| Crystal | Symmetry | Method | Result |
|---|---|---|---|
| B11 Cl4 H11 I1 O1 | P-1 | ML-r2SCAN+rVV10 shifted to the HSE06 gap | RI (long-wavelength limit) 1.7 |
| Be1 Ca1 Mg1 P2 | P21/m | ML-r2SCAN meta-GGA | atomization energy per atom 3.8 eV/atom |